Estimates, from a fitted model

F9In2Sc has an ML-estimated Hill shear modulus of approximately 28.5 GPa.